Calculated results with some random noise added

Within approximate r2SCAN, Li atom at an interstitial site in the +1 charge state in ZrO2 (monoclinic) is found to have a diffusion barrier (within the (1 0 0) plane) of 1.27 eV.

Within approximate r2SCAN, Sn_Ga + V_Ga complex carrying total charge -2 in Ga2O3 (space group C2/m) (β-phase) (remark: r2SCAN's barrier changed by -0.33 eV from the smaller supercell to the larger, so it may not be converged in the cell's size) is found to have a hopping barrier for long-range diffusion (along [0 1 0]) of 3.12 eV.

Ge interstitial carrying total charge 0 in zinc-blende ZnTe was studied in approximate r2SCAN (remark: The lowest form's or the saddle's largest moves, in the smaller cell and then in HSE06, add up to over 0.8 Å, so HSE06's value is less sure), where its rate-limiting migration barrier (in all three dimensions) equals 0.33 eV.

Interstitial Ru, q = +1 in orthorhombic YF3 (unpaired electrons: 1) was studied in approximate HSE06, where its activation energy for migration (along [0 1 0]) equals 1.7 eV.

The Ca_Al-V_Al pair [-4] in θ-Al2O3 was studied in approximate r2SCAN (remark: r2SCAN's barrier changed by +0.33 eV from the smaller supercell to the larger, so it may not be converged in the cell's size), where its diffusion barrier (along [0 1 0]) equals 2.93 eV.

Vacancy-mediated Ti diffusion in In2O3 (space group Ia-3) (bixbyite, on In's site, paired with a vacancy of In, charge -2) was studied in approximate r2SCAN (remark: The lowest form's or the saddle's largest moves, in the smaller cell and then in HSE06, add up to over 0.8 Å, so HSE06's value is less sure), where its energy barrier for diffusion (excluding formation) (in all three dimensions) equals 3.24 eV.

Within approximate r2SCAN, S atom at an interstitial site in the 0 charge state in GaP (space group F-43m) (zinc-blende) is found to have a migration energy (in all three dimensions) of 1.28 eV.

Interstitial Ar diffusion in GeO2 (space group P42/mnm) (rutile, charge 0) was studied in approximate HSE06, where its long-range migration barrier (along [0 0 1]) equals 0.13 eV.

Vacancy-assisted O on N sites (with V_N) in WC-type TaN was studied in approximate r2SCAN, where its migration barrier (within the (0 0 1) plane) equals 4.15 eV.

Within approximate HSE06, O(i) [0] in WSe2 (bulk 2H) is found to have an energy barrier for diffusion (excluding formation) (within the (0 0 1) plane) of 2.31 eV.

Within approximate HSE06, vacancy-mediated Si_B (V_B partner) in the -2 charge state in zinc-blende BAs is found to have a long-range migration barrier (in all three dimensions) of 3.9 eV.

Within approximate r2SCAN, diffusing Ar interstitials, q = 0 in BN (space group F-43m) (zinc-blende) is found to have a kinetic barrier to long-range diffusion (in all three dimensions) of 1.57 eV.

Hf migration by the interstitial mechanism in SrTiO3 (space group I4/mcm) (tetragonal, charge +3, unpaired electrons: 1) was studied in approximate HSE06, where its activation energy for migration (in all three dimensions) equals 3.19 eV.

Within approximate r2SCAN, interstitial Zr atoms carrying total charge +2 in CdTe (zinc-blende, unpaired electrons: 2) (remark: The search reached its limit of time before it had tried every likely hop, so a lower path is likelier than usual; If the spin changes on the way, to 0 unpaired electrons, the barrier in r2SCAN could be as low as 0.86 eV) is found to have a migration barrier (in all three dimensions) of 0.43 eV.

Within approximate r2SCAN, interstitially diffusing W in charge state +1 in InP (space group F-43m) (zinc-blende, unpaired electrons: 1) (remark: The search reached its limit of time before it had tried every likely hop, so a lower path is likelier than usual; If the spin changes on the way, to 3 unpaired electrons, the barrier in r2SCAN could be as low as 0.95 eV; If the spin changes on the way, to 3 unpaired electrons, the barrier in HSE06 could be as low as 0.78 eV) is found to have an energy barrier for diffusion (excluding formation) (in all three dimensions) of 1.03 eV.

The +1 state of In(i) in SiC (4H) was studied in approximate r2SCAN, where its activation energy for migration (within the (0 0 1) plane) equals 3.32 eV.